According to ML-r²SCAN, Y2Ta5Ge4As6N3 (#38) has an electronic DOS at the Fermi energy of 0.232 per eV per atom.

At the ML-r²SCAN shifted to the HSE06 gap+SOC level, Ba5Bi2OS (P4/mmm) shows a refractive index for 589 nm light polarised normal to the c axis of 3.06.

At the ML-r²SCAN+U level, Co2Hf3O8 (#212) shows a magnetic energy difference ΔE = E_other − E_FM (lowest-energy other order) of -4 meV per magnetic atom.

At the ML-r²SCAN level, LuV31C31H (Cm) shows an imaginary part of the interband dielectric function at 5 eV of 13.0.

According to ML-r²SCAN+U, NaWF6 (#12) has a conduction-band density-of-states effective mass of 16.4 m_0.

At the ML-r²SCAN+U+rVV10 level, Sn2OF8 (#1) shows a vibrational free energy at 200 K of 38.1 meV atom⁻¹.

According to ML-HSE06+SOC, the In0.3125Al0.6875P/Ge heterojunction on a (110) Al0.25Ga0.75As substrate has an estimated band gap of In0.3125Al0.6875P of 2.19 eV.

At the ML-r²SCAN+rVV10 shifted to the HSE06 gap level, Mn2SCl2 (#164) shows a photon energy at which the direct absorption coefficient reaches 10 μm⁻¹ of 4.59 eV.

At the ML-r²SCAN level, Y2Ni2Cu (#71) shows an electronic DOS at the Fermi energy of 0.619 per eV per atom.

At the ML-r²SCAN+rVV10 level, Ca2TlZn3F11 (#164) shows a Young's modulus of 70 GPa.

According to ML-r²SCAN, Y28Sc3AlO48 (#11) has an electronic band gap at the r2SCAN level without SOC of 4.10 eV.

At the ML-r²SCAN and r²SCAN+rVV10 level, Ba5As3F (I4/mcm) shows an ε_0 − ε_∞ of 23.5.